Machine-learning estimates, not calculations

[ML-predicted HSE06] 2H-WS2, substitutional As on the W sublattice next to substitutional Ta on the W sublattice: binding energy of the pair in charge state -2 = -0.51 eV
[surrogate HSE06] β-Si3N4, Mn_i interstitial paired with a Na atom at an interstitial site (remark: shallow levels aren't counted): energy of the +1/0 transition below the conduction band bottom = 1.75 eV
[ML-predicted HSE06] α-quartz SiO2, O vacancy next to an extra, interstitial F atom: binding energy, neutral complex from neutral partners = 3.03 eV
[ML-HSE06] cubic BAs (space group F-43m), 1NN complex of F at a site normally held by As with the Zr-on-B substitution: charge-conserving binding energy for F_As(-1) + Zr_B(+1) → F_As–Zr_B(0) = 2.36 eV